Estimates for ideal, clean interfaces

crystal; method; remark; interfacial work of separation [J/m2]
Ba3SnO(111) covered by Sr(0001); ML-r²SCAN+rVV10; -; 1.1
KErS2(10-14) covered by UO3(100); ML-r²SCAN+rVV10; -; 0.7
F-43m ZnS(110) on R-3m RbNdO2(10-14); ML-r²SCAN+rVV10; -; 0.6
Li2Se(110) covered by RuO2(110); ML-r²SCAN+rVV10; this method failed a lab check: work of separation; 1.1